MgSe2O5 (#60), point defect C_O
functional: ML-r2SCAN with HSE06 band edges
remark: further charges may be stable
acceptor ionization energy (0/−): 2.59 eV

Sr3Mg2Cu2As4 (P-3m1), Al on Mg's site
functional: ML-r2SCAN+rVV10 with HSE06 band edges
remark: further charges may be stable
acceptor ionization energy (0/−): 0.97 eV

K4Si3Hg2Te4Se5 (#9), point defect Li_Hg
functional: ML-HSE06
remark: further charges may be stable
acceptor ionization energy (0/−): 0.45 eV

Bi2Se2S (#160), vanadium replacing Bi
functional: ML-HSE06
remark: further charges may be stable
acceptor ionization energy (0/−): 0.81 eV

Bi4WMoO12 (P21), interstitial Cu
functional: ML-HSE06
remark: further charges may be stable
acceptor ionization energy (0/−): 3.13 eV

RbCuHfSeS2 (#63), point defect Hf_Se
functional: ML-r2SCAN with HSE06 band edges
remark: further charges may be stable
acceptor ionization energy (0/−): 1.25 eV

AgZn2AlTe4 (#121), point defect Ir_Zn
functional: ML-HSE06
remark: further charges may be stable
acceptor ionization energy (0/−): 1.15 eV

Cd4OS3 (#31), point defect C_O
functional: ML-HSE06
remark: further charges may be stable
acceptor ionization energy (0/−): 1.64 eV